Predictions of a model fitted to DFT for real and hypothetical materials (not first-principles results).

With ML-HSE06 + SOC, we obtain for In0.5Ga0.5P/Al0.125Ga0.875As0.75Sb0.25 on AlAs(001) (remark: this method failed a lab check) a valence band offset E_v(In0.5Ga0.5P) − E_v(Al0.125Ga0.875As0.75Sb0.25) of -0.77 eV. Calculations on the β-AlGa0.75In0.25O3/β-Ga1.75In0.25O3 heterojunction, (010) orientation, at the in-plane lattice constant of β-Al0.5In0.25Ga1.25O3 with an ML model of a dielectric-dependent hybrid + SOC (remark: this method failed a lab check) yield a conduction band offset E_c(β-In0.25Ga1.75O3) − E_c(β-AlIn0.25Ga0.75O3) of -0.83 eV. With ML-r2SCANh, we obtain for MgV4O11 (P6322) (remark: without LO-TO splitting) a highest-frequency Γ mode without LO–TO splitting of 1062 1/cm. With ML-r²SCAN, we obtain for Ag2ZnSiTe4 (I-4) an estimated band gap of 1.14 eV. Calculations on YGd2In3 (P4/mmm) with ML-r²SCAN yield a Drude plasma energy ħΩ_p of 3.21 eV. Calculations on the Pd(100)/1L-WSi2N4 contact with ML-r2SCAN+rVV10 yield an unrelaxed W_sep of 0.71 J/m2. Calculations on La3Fe2Ga9 (Immm) with ML-r²SCAN yield a Drude plasma energy ħΩ_p of 2.09 eV. With ML-r²SCAN, we obtain for Al2OSe2 (R-3m) an E_f of -1.63 eV per atom. With ML-r²SCAN, we obtain for the Ba2LaRh (101) surface (P4/nmm) an E_surf of 0.43 J/m2. With ML-r2SCAN on a learned potential's paths, we obtain for vacancy-mediated Y self-diffusion in YAg4In6 (P-6m2) (path: the easiest) a migration barrier of 2.32 eV. With ML-r²SCAN, we obtain for TiFeRhGe (Pm-3) a Drude plasma energy ħΩ_p of 2.27 eV. Calculations on amorphous Ta71Ti19Si10 oxide with ML-r2SCAN+rVV10 (remark: a learned potential made the glass) yield a per-atom formation energy of -3.06 eV per atom. With ML-r²SCAN, we obtain for Zr2TaNb6Pb (Pmma) a modulus of rigidity (G) of 33.1 GPa. Calculations on AgGe5Te6 (C2/m) with ML-r2SCAN+rVV10 yield an E_f of -0.02 eV per atom. With ML-r²SCAN, we obtain for the Y2Mn17C2 (112) surface (C2/m) an E_surf of 1.73 J/m2. With ML-r²SCAN, we obtain for the Mg3V4Cd3P2O21 (01-12) surface (R3) (from the bulk band edges) an E_vac − E_VBM of 7.97 eV. With ML-r²SCAN, we obtain for YIn3O6 (C2/m) an E_f of -2.28 eV per atom. Calculations on MgZnNi3O8 (C2/m) with ML-HSE06 yield an estimated band gap of 2.40 eV. With ML-r²SCAN, we obtain for amorphous (Al2O3)0.357(SiO2)0.45(Sc2O3)0.194 (remark: a learned potential made the glass) a ΔE_form of -3.20 eV per atom. Calculations on Na3BiO3 (R-3) (temperature: 300) with ML-r²SCAN yield an isotopically pure average lattice thermal conductivity at 300 K (r2SCAN, BTE) of 2.07 W/(m K). With ML-r²SCAN, we obtain for NaMoC7 (P-6m2) an α_V/3 at 300 K of 11.5 10⁻⁶/K. Calculations on a dilute Mn solute in Zr (P63/mmc) with ML-r²SCAN yield an enthalpy of solution from the pure element of 0.36 eV. Calculations on Zn2MoO4(SO3) (P21) with ML-HSE06 yield a high-frequency dielectric constant of 3.06. Calculations on an ErGa3/Cd2SeTe(001) Schottky contact with ML-r²SCAN yield an interfacial energy σ of -0.37 J/m2.